Predictions of a model fitted to DFT for materials that may not exist

When the RhBi/Si(110) interface is calculated with ML-r2SCAN with HSE06 band edges (remark: this method failed a lab check), the electron barrier is 0.6 eV.

When amorphous Sn44Ga33La23 oxide is calculated with ML-r2SCAN+rVV10 (remark: a learned potential made the glass), the formation energy is -2.3 eV/atom.

When SrTe(100) on Si3Ge(112) [diamond structure (110)] is calculated with ML-r2SCAN+rVV10 with HSE06 band edges, the valence offset (film less substrate) is -0.9 eV.

We ran ML-r2SCAN+rVV10 on RaSnGeAsP in P4mm and found that its shear modulus is 26 GPa.

When MgS0.1875Se0.8125/MgS on InP(001) is calculated with ML-HSE06 + spin-orbit coupling (remark: this method failed a lab check), the hole barrier from the first layer into the second is 0.5 eV.

When the (0001) surface of GeSnF6 in R-3 is calculated with ML-r2SCAN+U, the surface energy is 0.1 J/m2.

When Sr4LiB3N6 in Im-3m, No. 229 is calculated with ML-r²SCAN, the hole mass is 1.0 m_e.

We ran ML-r²SCAN on Hf6IrTe2 in P-62m and found that its bulk modulus is 137 GPa.

We ran ML-r²SCAN on Au13Zn3 in P4mm and found that its phonon-limited resistivity at 300 K is 9 μΩ cm.

When glassy GeSiSe (atomic ratio Ge:Si:Se = 28:27:45) is calculated with ML-r2SCAN with HSE06's shift (remark: a learned potential made the glass; this method failed a lab check), the estimated Tauc gap is 1.2 eV.

We ran ML-r²SCAN on CsAgLu2F8 in P2/m and found that its formation energy is -3.6 eV/atom.

We ran ML-r2SCAN+rVV10 on Rb2SrB3CN2 in P1 and found that its shear modulus is 20 GPa.

When PaPrS4 in Pnnm, No. 58 is calculated with ML-r2SCAN+rVV10, the hole mass is 0.7 m_e.

We ran ML-r²SCAN on glassy Ni2Ge3 (remark: a learned potential made the glass; the modulus is about 15% above a fully relaxed glass's) and found that its Young's modulus is 82 GPa.

When CuCr2CsF11 in I4, No. 79 is calculated with ML-r2SCAN+U, the mean electron effective mass is 17 m_e.

We ran ML-r²SCAN on a crystalline NbAlN2/a-HfSiO4 gate stack (remark: a learned potential made the glass; this method failed a lab check) and found that its effective work function is 4.3 eV.